ML estimates for known or invented materials:

Ba₀.₅Ca₀.₅SnO₃/YGaO₃ on a (001) SrTiO₃ substrate; an ML model of a dielectric-dependent hybrid + spin-orbit coupling (remark: this method failed a lab check); hole barrier from the first layer into the second layer -0.59 eV
LaCr3Ge2 (C2/m); ML-r²SCAN; shear modulus of elasticity 52 GPa
monoclinic Sr₆Al₃In₃Ga₄Fe₄ (P2₁/m); ML-HSE06; estimated E_gap 0.00 eV
hexagonal SnMoS₂ (P-6m2); ML-r2SCAN+rVV10; shear modulus of elasticity 33.1 GPa
KTa0.25Nb0.75O3/KNbO3 on Ca0.5Pb0.5HfO3(001); an ML model of a dielectric-dependent hybrid + spin-orbit coupling (remark: this method failed a lab check); electron barrier from the first layer into the second layer -0.12 eV
monoclinic Cs₃Na₂Ti₈O₁₈ (C2/m), V(O) migration, path: the easiest; ML-r2SCAN on a learned potential's paths; migration barrier 1.13 eV
triclinic Ba₄Sr₂Fe₃B₆O₁₈ (P-1); ML-HSE06; electronic part of the relative permittivity (εel) 3.19
tetragonal CaNi₄₇Ir₁₆ (I4/mmm); ML-r²SCAN; ΔEf 0.03 eV atom⁻¹
monoclinic Ra₂HIO₆ (Cm); ML-r²SCAN; estimated E_gap 2.85 eV
Pm-3m Cu₃Au(100) on top of P-43m Cu₃NbS₄(110); ML-r2SCAN+rVV10 (remark: this method failed a lab check); work of separation per unit area 1.52 J/m2
single-layer WS₂ with an amorphous ZrO₂ overlayer; ML-r2SCAN with hybrid band edges (remark: a learned potential made the glass; this method failed a lab check); conduction-edge offset (barrier for electrons) 1.41 eV
monoclinic TaZn₃Pd₉O₁₃ (P2₁/m); ML-r²SCAN; bulk modulus B 179 GPa